Estimates from a network trained on simulations for known or invented materials (not calculations):

crystal	theory	n-type Schottky barrier [eV]
lithium phosphate (010) (lithiophosphate type)/gallium(010) interface	ML-r²SCAN+rVV10 with HSE06 band edges	4.71
boron nitride (110) (zinc blende structure)/cobalt(0001) interface	ML-r²SCAN+rVV10 with HSE06 band edges	3.02
strontium fluoride (111) (fluorite type)/platinum(111) interface	ML-r²SCAN+rVV10 with HSE06 band edges	4.73
molybdenum trioxide (100) (molybdite type)/platinum(001) interface	ML-r²SCAN+rVV10 with HSE06 band edges	0.39